Rough figures, taken from calculations and perturbed at random

Within approximate HSE06, Si on the N sublattice and O substituting for N side by side in β-Si3N4 (remark: the host may rearrange around O_N(0)) is found to have a E_B (neutral) of 2.13 eV.
Within approximate HSE06, N at a B site in bulk hexagonal BN (remark: N_B(+2) may not be converged) is found to have a depth of the +2/+1 level below the CBM of 5.47 eV.
Within approximate HSE06, one La atom in place of a host Zr atom directly beside F on the O sublattice in zircon (ZrSiO4) (remark: F_O–La_Zr(-2) has rearranged away from the named sites; the host may rearrange around F_O–La_Zr(-2); the host may rearrange around F_O(-1)) is found to have a pair binding energy (F_O(-1) + La_Zr(-1) → F_O–La_Zr(-2)) of -0.01 eV.
The Cl_Te substitutional defect immediately neighbouring Cl substituting for Te in zinc-blende CdTe was studied in approximate HSE06 (remark: the host may rearrange around Cl_Te–Cl_Te(0)), where its binding energy with pair and constituents neutral equals 0.32 eV.
Within approximate HSE06, the 1NN complex of Ca at a site normally held by Ga with an empty O lattice site in beta-Ga2O3 (C2/m) is found to have a position of the +1/-1 level above the VBM of 3.63 eV.
Sb in interstitial configuration [0] in WS2 (P63/mmc) (bulk 2H, unpaired electrons: 1) was studied in approximate r2SCAN (remark: r2SCAN's barrier changed by -0.34 eV from the smaller supercell to the larger, so it may not be converged in the cell's size), where its migration barrier (within the (0 0 1) plane) equals 0.4 eV.
Within approximate HSE06, a vacancy on the nitrogen site beside a carbon atom occupying a nitrogen site in wurtzite AlN is found to have a +1/0 thermodynamic level (from VBM) of 1.28 eV.
A vacancy on the O sublattice adjacent to F on the O sublattice in hexagonal La2O3 was studied in approximate HSE06, where its reaction energy gain for F_O(+1) + v_O(+2) → F_O–v_O(+3) equals -0.31 eV.
Within approximate HSE06, the C_O substitutional defect with C occupying one O site as its nearest neighbour in monoclinic ZrO2 (P21/c) (remark: C_O–C_O(+6) may not be converged; a level of C_O–C_O may be missing) is found to have an energy released by the reaction C_O(+3) + C_O(+3) → C_O–C_O(+6) of 1.99 eV.
The 1NN complex of the S vacancy with a single W atom replacing Mo in bulk 2H-MoS2 was studied in approximate HSE06, where its binding energy for all-neutral constituents equals -0.19 eV.
Within approximate r2SCAN, Br in interstitial configuration carrying total charge -1 in MgO (rock-salt) is found to have a migration barrier (in all three dimensions) of 1.42 eV.
Within approximate HSE06, a C atom occupying an O site paired with Y in place of one Zr atom in Hf0.5Zr0.5O2 in hafnia's polar orthorhombic form, with Hf and Zr in alternate (001) planes is found to have a fixed-charge binding energy for C_O(-1) + Y_Zr(-1) → C_O–Y_Zr(-2) of -0.11 eV.
Within approximate HSE06, Ca on Hf's site next to a vacancy of O in monoclinic HfO2 is found to have a binding energy (positive if they attract) (Ca_Hf(-2) + v_O(+2) → Ca_Hf–v_O(0)) of 1.45 eV.
Within approximate r2SCAN, Fe interstitial carrying total charge +2 in α-Al2O3 (remark: At the highest saddle the closed shell isn't the lowest electronic state; If the spin changes on the way, to 4 unpaired electrons, the barrier in r2SCAN could be as low as 3.06 eV; If the spin changes on the way, to 4 unpaired electrons, the barrier in HSE06 could be as low as 2.54 eV; If the spin changes on the way, to 2 unpaired electrons, the barrier in r2SCAN in the smaller cell could be as low as 3.61 eV) is found to have a kinetic barrier to long-range diffusion (along [0 0 1]) of 4.47 eV.
Al on the Ge site next to a Ga atom occupying a Ge site in germanium was studied in approximate HSE06 (remark: Al_Ge–Ga_Ge(-1) may not be converged), where its binding energy associated with Al_Ge(-1) + Ga_Ge(-1) + h⁺ → Al_Ge–Ga_Ge(-1) equals -0.21 eV.
Al replacing a Zn atom beside Al substituting for Ga in crystalline InGaZnO4, with Ga and Zn ordered in rows was studied in approximate HSE06, where its complex binding energy with E_F at the conduction band's bottom equals -0.02 eV.
F on O's site next to N on O's site in Si2N2O (Cmc21) was studied in approximate HSE06 (remark: F_O–N_O(-2) has rearranged away from the named sites), where its binding energy (positive if they attract) (Fermi level at the conduction band's bottom) equals -0.45 eV.
Vacancy-assisted Ge on Ti sites (with V_Ti) [-4] in rutile TiO2 was studied in approximate HSE06, where its long-range migration barrier (along [0 0 1]) equals 1.63 eV.
Mo occupying one In site with one Al atom in place of a host In atom as its nearest neighbour in bixbyite In2O3 (Ia-3) was studied in approximate HSE06, where its binding energy (positive if they attract) (Al_In(0) + Mo_In(+3) → Al_In–Mo_In(+3)) equals 0.57 eV.
Within approximate HSE06, substitutional Ga on the Zn site immediately neighbouring Na on the Zn sublattice in zincite (ZnO) (remark: a level of Na_Zn may be missing) is found to have a binding energy of the 0 complex of -0.01 eV.
Within approximate HSE06, the Li interstitial as a nearest neighbour of C occupying one Si site in α-quartz SiO2 (remark: C_Si–Li_i can rearrange into a lower defect) is found to have a Fermi-level-dependent binding energy at the valence band's top of -0.63 eV.
Ga atom at an interstitial site carrying total charge +1 in zinc-blende AlAs was studied in approximate HSE06, where its migration barrier (in all three dimensions) equals 1.64 eV.
Within approximate HSE06, the +2 state of the Fe interstitial in 4H-SiC (remark: At the highest saddle the closed shell isn't the lowest electronic state; If the spin changes on the way, to 4 unpaired electrons, the barrier in r2SCAN could be as low as 2.48 eV; If the spin changes on the way, to 4 unpaired electrons, the barrier in HSE06 could be as low as 2.27 eV; If the spin changes on the way, to 2 unpaired electrons, the barrier in r2SCAN in the smaller cell could be as low as 2.63 eV) is found to have a kinetic barrier to long-range diffusion (within the (0 0 1) plane) of 3.17 eV.
Substitutional B on the Si site directly beside B substituting for Si in SiGe, ordered as zinc blende (the real alloy is random) was studied in approximate HSE06 (remark: B_Si–B_Si(-2) can rearrange into a lower defect; B_Si(-1) can rearrange into a lower defect), where its binding energy for B_Si(-1) + B_Si(-1) → B_Si–B_Si(-2) equals -0.54 eV.
Within approximate r2SCAN, diffusing W interstitials [0] in GaP (F-43m) (zinc-blende) (remark: If the spin changes on the way, to 2 unpaired electrons, the barrier in r2SCAN in the smaller cell could be as low as 2.00 eV; If the spin changes on the way, to 4 unpaired electrons, the barrier in r2SCAN could be as low as 1.76 eV; If the spin changes on the way, to 4 unpaired electrons, the barrier in HSE06 could be as low as 1.84 eV) is found to have a rate-limiting migration barrier (in all three dimensions) of 2.44 eV.
Within approximate r2SCAN, C(Si) diffusing via V(Si) with charge 0 in Si (diamond-cubic, unpaired electrons: 2) (remark: If the spin changes on the way, to 0 unpaired electrons, the barrier in r2SCAN could be as low as 2.46 eV; If the spin changes on the way, to 0 unpaired electrons, the barrier in HSE06 could be as low as 2.37 eV) is found to have a migration barrier (in all three dimensions) of 2.33 eV.
Within approximate HSE06, O substituting for Se next to a Ta_W substitution in 2H-WSe2 is found to have a binding energy at E_F = mid-gap of 0.24 eV.
Within approximate HSE06, a vacancy of Ga next to a vacancy of N in wurtzite GaN is found to have a binding energy of the pair in charge state -1 of 2.92 eV.
Within approximate r2SCAN, interstitial O in TaC (rock-salt) is found to have an activation energy for migration (in all three dimensions) of 1.2 eV.
N on O's site next to Y on Sn's site in litharge-type SnO was studied in approximate HSE06 (remark: N_O–Y_Sn(0) has rearranged away from the named sites), where its neutral-state association energy equals 0.54 eV.
Within approximate HSE06, a vacant sulfur site next to a vacancy on the zinc site in sphalerite (ZnS) is found to have a Fermi-level-dependent binding energy at the conduction band's bottom of 0.47 eV.
The 1NN complex of one F atom in place of a host O atom with substitutional Sb on the Sn site in rutile SnO2 (P42/mnm) was studied in approximate HSE06 (remark: at or just beyond a band edge in HSE06), where its (+2/0) level measured from the valence band maximum equals 2.95 eV.